Calculated results with some random noise added

approximate HSE06 hybrid DFT run on diamond cubic Si [Fd-3m], interstitial N next to interstitial N finished: association energy (Fermi energy at the valence band edge, energy cost of separating the pair) = 2.7 eV
approximate HSE06 hybrid DFT run on GaN, iron–arsenic defect pair (Fe(Ga)–As(N)) finished: association energy (Fermi energy at mid-gap, energy cost of separating the pair) = 0.16 eV
approximate HSE06 hybrid DFT run on zinc-blende GaSb [F-43m], vacancy of Ga next to interstitial H finished: association energy (V(Ga)²⁻ + Hᵢ⁺ -> (V(Ga)-Hᵢ)⁻, energy cost of separating the pair) = 1.27 eV
approximate HSE06 hybrid DFT run on m-HfO₂, titanium–nitrogen defect pair (Ti(Hf)–N(O)) (remark: the host may rearrange around N_O–Ti_Hf(+5); N_O(+5) may not be converged) finished: association energy (N(O)⁵⁺ + Ti(Hf)⁰ -> (N(O)-Ti(Hf))⁵⁺, energy cost of separating the pair) = 0.78 eV
approximate HSE06 hybrid DFT run on AlN, silicon–silicon defect pair (Si(Al)–Si(Al)) finished: association energy (Si(Al)⁻ + Si(Al)⁺ -> (Si(Al)-Si(Al))⁰, energy cost of separating the pair) = 0.62 eV
approximate HSE06 hybrid DFT run on GaAs, tin–arsenic defect pair (Sn(Ga)–As(Ga)) finished: association energy (Fermi energy at the conduction band edge, energy cost of separating the pair) = 0.43 eV
approximate HSE06 hybrid DFT run on 2H-MoS₂ [No. 194], hydrogen–fluorine defect pair (Hᵢ–F(S)) finished: association energy (Fermi energy at mid-gap, energy cost of separating the pair) = 0.83 eV
approximate HSE06 hybrid DFT run on baddeleyite (ZrO₂), gallium–fluorine defect pair (Ga(Zr)–F(O)) finished: association energy (F(O)⁰ + Ga(Zr)⁻ + e⁻ -> (F(O)-Ga(Zr))²⁻, energy cost of separating the pair) = 1.09 eV